Approximate values: calculated results with some random noise added.

Based on approximate DFT (r2SCAN), the segregation energy at the deepest site for As in Al at 400 K is estimated at about -0.60 eV.
Property: binding energy (positive if they attract) (between neutral defects); system: an Al vacancy adjacent to a H interstitial defect in rhombohedral perovskite AlLaO3 (remark: the host may rearrange around v_Al–H_i(0)); approximate hybrid DFT (HSE06) value: about 6.1 eV.
The short answer is that the approximate r²SCAN+rVV10 with HSE06 band edges valence offset (film less substrate) for a magnesium scandium sulfide (110) (Fd-3m)/lanthanum aluminate (11-20) (R-3c) junction is about 1.77 eV.
In approximate PBE0, the transition level above valence band (+1/-1) associated with Ga on the Al site adjacent to Ge on the Al site in α-Al2O3 (R-3c, #167) is 6.66 eV.
For Cl on the Te site adjacent to Cl on the Te site in zincblende ZnTe (remark: the host may rearrange around Cl_Te–Cl_Te(0)), approximate hybrid DFT (HSE06) gives the binding energy (positive if they attract) (between neutral defects) as about 1.89 eV.
Note on K in W at 700 K: segregation energy at the deepest site with approximate DFT (r2SCAN) is about -3.36 eV.
For an AgYTe2(100) (P-42_1m)/RbO(011) (Immm) junction, approximate r²SCAN+rVV10 with HSE06 band edges gives the conduction offset (film less substrate) as about -2.30 eV.
The vacancy formation energy for diffusion of the Ga_Ag-V_Ag complex in Ag (Fm-3m, #225, fcc), according to approximate DFT (r2SCAN), is about 1.33 eV.
In approximate r²SCAN (Ansatz, on a learned potential's structure, grain ang: 16, mesh ang: 48, relaxed ang: 10), the segregation energy per defect associated with the Mo Σ5(310) grain boundary with substitutional O at the tight site is about -2.66 eV.
Density functional theory with approximate r²SCAN+rVV10 puts the work of separation for P-4m2 AlGaAs2(100) [zincblende (110)] on R-3 CaSnF6(01-12) at 0.08 J/m².
What does approximate HSE06 with spin–orbit coupling give for the hole barrier from the first layer into the second of the junction between InAs1−xPx (x = 0.3125) and HgxZn1−xTe (x = 0.25), strained to GaSb (110)? -0.19 eV.
